A fitted model's guesses for real and hypothetical materials (not first-principles results).

compound  space group  system  functional  remark  result
MnLa4OSe6  P6_3mc, hexagonal  point defect O(i), in the growth regime where the defect forms most readily  ML-r2SCAN with HSE06 band edges  further charges may be stable  defect formation energy with E_F halfway between the VBM and CBM 1.44 eV
crystalline Hf3ScN4 on Al2O3  -  -  ML-r²SCAN  a learned potential made the glass; this method failed a lab check  effective gate work function φ_m,eff 4.91 eV
a-Sb29Se45S26  -  -  ML-r2SCAN+rVV10  a learned potential made the glass  modulus of elasticity in tension 18.8 GPa
orthorhombic Sr3As4(010) on cubic NaBr(100)  -  -  ML-r2SCAN+rVV10 with HSE06 band edges  -  VBM of Sr3As4 relative to NaBr 3.28 eV
PbFCl-type NdOCl(001) on cubic TiPtSn(100)  -  -  ML-r2SCAN+rVV10 with HSE06 band edges  4f levels left out  VBM of NdOCl relative to TiPtSn -3.63 eV
interface between Hf0.8Ga0.2O1.9 and Ge  -  -  ML-r2SCAN with hybrid band edges  a learned potential made the glass; this method failed a lab check  CBO (Hf0.8Ga0.2O1.9 relative to Ge) 2.47 eV
NiRh2  Cmcm, orthorhombic  -  ML-r²SCAN  -  plasma energy 5.30 eV
GaFrSiO4  Pna2_1, orthorhombic  (210) slab  ML-r²SCAN  -  VBM depth below vacuum 5.64 eV
Cr2Ag2O7  P-1, triclinic  -  ML-G0W0 with spin-orbit coupling  -  estimated band gap 2.54 eV
CrTeO4  Pbcn, orthorhombic  at 300 kelvin  ML-r2SCAN+U  -  κ_L (isotopically pure) 12.8 W m-1 K-1
VHgTeO6  P321, trigonal  -  ML-r2SCAN+U  -  E_f -1.45 eV/atom
AlHf on amorphous HfSiO4  -  -  ML-r²SCAN  a learned potential made the glass  unrelaxed interfacial separation energy per unit area 1.88 J m⁻²
V2RaO6  Pnma, orthorhombic  -  ML-HSE06  -  E_f -2.67 eV/atom
MgCuZn  P4/nmm  -  ML-r²SCAN  without LO-TO splitting  maximum zone-center phonon frequency (no LO-TO splitting) 252 cm⁻¹
MnCo2As  Fm-3m  -  ML-r2SCAN+rVV10  -  rigidity modulus 86 GPa
La9Cu21Sn2Pt8  Pnma  -  ML-r²SCAN  -  plasma energy 2.25 eV
AuTbSb2  P4/nmm, tetragonal  -  ML-r²SCAN  -  plasma energy 4.84 eV
Al0.125In0.875Sb/In0.125Ga0.875As0.8125P0.1875 heterostructure, strained to In0.25Al0.75As (001)  -  -  ML-HSE06 with spin–orbit coupling  this method failed a lab check  VBM of Al0.125In0.875Sb relative to In0.125Ga0.875As0.8125P0.1875 1.19 eV
SrSnO3/AgTaO3 heterostructure, strained to LaLuO3 (001)  -  -  an ML model of a dielectric-dependent hybrid with spin–orbit coupling  this method failed a lab check  CBM of AgTaO3 relative to SrSnO3 0.25 eV
Ag7TaS6  P2/c  at 300 K  ML-r2SCAN+rVV10  -  κ_L (isotopically pure) 0.33 W m-1 K-1
amorphous 78GeO2–14Sc2O3–3.7Ga2O3–4.3K2O (mol%)  -  -  ML-r²SCAN  a learned potential made the glass  static relative permittivity 9.3
ZnPtAl2O6  R-3, rhombohedral  -  ML-r²SCAN  -  m_e* 2.30 m_0
Sc2BC2  I4/mmm, tetragonal  (001) slab  ML-RPBE  -  OH adsorption energy using the revised PBE functional of Hammer, Hansen and Nørskov -1.13 eV
a-Ge16Sb10P2Se33Te39  -  -  an ML model of a learned potential  -  ρ_mass 4.95 g/cc